Values estimated by a neural network for possibly hypothetical materials:

Crystal; Symmetry; Theory; R2SCAN gap with the coupling [eV]
triclinic AuTlCl₆; P-1, triclinic; ML-r²SCAN + spin-orbit coupling; 1.76
monoclinic VAl₁₅Ta₂O₃₀; P2₁/c, monoclinic; ML-r²SCAN + spin-orbit coupling; 1.97